Machine-learning estimates, not calculations

Crystal; Functional; Remark; W_sep [J/m²]
I4/m Zr5Te4(100) on Fd-3m NdPt2(110); surrogate r2SCAN+rVV10; -; 1.7
Pb(001) on WSi-terminated W5Si3(110); surrogate r2SCAN+rVV10; this method has passed no lab check, and failed one on pairs that react; 2.1